Values estimated by a neural network for possibly hypothetical materials:

* BiCuPtSe₃ [P2₁2₁2₁], missing Cu atom: ML-HSE06 (remark: further charges may be stable) (0/1-) CTL above the VBM 0.00 eV
* BiInS₃ [P2₁/m], Co dopant on an In site: ML-r²SCAN+rVV10 with HSE06 band edges (remark: further charges may be stable) (0/1-) CTL above the VBM 0.96 eV
* S2O5 [P21], As on O's site: ML-r²SCAN with HSE06 band edges (remark: further charges may be stable) (0/1-) CTL above the VBM 3.09 eV
* BaSr(CO3)2 [P21/m], Li on Sr's site: ML-DD-RSH-CAM (remark: further charges may be stable) (0/1-) CTL above the VBM 2.27 eV